Machine-learned estimates follow: all values approximate what the named method would give, and none is a calculation or measurement. Some random noise has been added.

Using ML-r2SCAN, we find that the interfacial segregation energy (energy at the preferred interface site, taking the semiconductor interior as zero) for the PtGe2 (CaCl2 type)/Ge(001) heterointerface hosting an extra F atom between lattice sites (remark: an idealized interface) is -0.8 eV.
With exchange and correlation described by ML-r2SCAN, the dopant segregation energy for the F interstitial sitting between the Ir2Si film and the SiGe(110) surface (remark: an idealized interface) is about -1.87 eV.
Density functional theory with ML-r2SCAN puts the segregation energy per atom (most stable interface position minus a position inside the semiconductor) for the N interstitial at the boundary between Si(001) and a film of amorphous SiO2 (remark: an idealized interface; a learned potential made the glass) at -1.66 eV.
If ML-r2SCAN is used for one Sb atom in place of a host Si atom placed at the Pt3Si (cementite type)-on-SiGe(110) interface (remark: an idealized interface), the resulting interface segregation energy (referenced to the dopant inside the semiconductor, negative if the best interface site attracts it) is about -0.9 eV.
Note that the ML-r2SCAN energy of segregation (dopant at the optimal interface site minus dopant in the semiconductor) for a single Cu interstitial located at the Si(110)/Ag boundary (remark: an idealized interface) is -1.3 eV.
In the case of an interface between amorphous Al2Ti2O7 and Si(001) containing a single Sc interstitial (remark: an idealized interface; a learned potential made the glass), the interface segregation energy (referenced to the dopant inside the semiconductor, negative if the best interface site attracts it) from ML-r2SCAN is about -3.0 eV.
The ML-r2SCAN prediction for the dopant segregation energy of substitutional Sn at an interface site in the BeAu (relaxed from COD 1510595)/Si(111) stack (remark: an idealized interface) is about -0.40 eV.
The ML-r2SCAN value of the interfacial dopant segregation energy for one Nb atom in an interstitial position at the SiGe(110) face beneath a layer of TaB2 (remark: an idealized interface) is -2.56 eV.
With the ML-r2SCAN functional, the dopant segregation energy for substitutional C sitting between the amorphous Ta0.7La0.3O2.2 film and the Si(001) surface (remark: an idealized interface; a learned potential made the glass) works out to -0.79 eV.
Next is an interstitial S atom located at the Si(001)/Lu (hcp) boundary (remark: an idealized interface), where ML-r2SCAN puts the dopant segregation energy at -5.31 eV.
